These calculated values have been blurred a little, so none is exact.

Approximate r2SCAN (Ansatz, on a learned potential's structure, mesh ang: 32) | a (20-23) grain boundary in Ru with O in hole 3 | energy of segregation per defect | -1.06 eV
Evaluating the energy of segregation per defect for a Σ11(113) grain boundary in Co with substitutional P at the loose site with approximate LDA (VASP, mesh ang: 32) gives 0.16 eV.
[approximate r2SCAN] The energy of segregation per defect for a Σ13(134) grain boundary in copper with the host atom at the expanded site replaced by oxygen and that at the compressed site removed is -0.87 eV.
If you need the energy of segregation per defect for the Σ19(331) GB of Ir decorated with N in interstice 1, approximate r2SCAN gives -1.36 eV.
